# Neural-network predictions for possibly hypothetical materials

When Zn4AsP3 in P21 (temperature: 300) is calculated with ML-r²SCAN+rVV10, the mean lattice thermal conductivity with one isotope of each element at 300 K by the Boltzmann equation in r2SCAN is 3.11 W/(m K).